At the ML-DFT-r2SCAN level, CsCuF3 (cesium copper fluoride) [Pm-3m, No. 221] shows a hole mass of 1.54 m_e.
At the ML-DFT-r2SCAN level, K2Mo4O13 [P-1] shows a hole mass of 11.1 m_e.
According to ML-r2SCAN, without spin-orbit coupling, averaged at 300 K, HgP2 (mercury phosphide) [R3m, No. 160] has a mean hole mass of 0.33 mₑ.
At the ML-r2SCAN+U level, SrInF5 (strontium indium fluoride) [C2/c, No. 15] shows a hole mass of 7.4 m_e.
At the ML-r2SCAN+rVV10 level, Hg2SiO4 [P1, No. 1] shows a hole mass of 2.72 m_e.
At the ML-r2SCAN+rVV10 level, Sb2H8Cl3CuP [C2/c, No. 15] shows a hole mass of 3.15 m_e.
According to ML-HSE06 with spin-orbit coupling where it matters, averaged at 300 K, over all directions, Cs2AgNbTe4 [Immm] (carriers: holes) has a mean hole mass in HSE06 of 0.72 mₑ.
According to ML-DFT-r2SCAN, BaMnO2Se [Cmcm, No. 63] has a hole mass of 1.35 m_e.
At the ML-r2SCAN+rVV10 level, CH7PO [Pbca, No. 61] shows a hole mass of 6.1 m_e.
At the ML-r2SCAN+rVV10 level, Cs2Cd3I8 [Cm] shows a hole mass of 2.15 m_e.
According to ML-r2SCAN+rVV10, NaPuBr4 (sodium plutonium bromide) [C2/m, No. 12] has a hole mass of 12.5 m_e.
According to ML-DFT-r2SCAN, Y7Nb3W4O30 [P-1] has a hole mass of 7.7 m_e.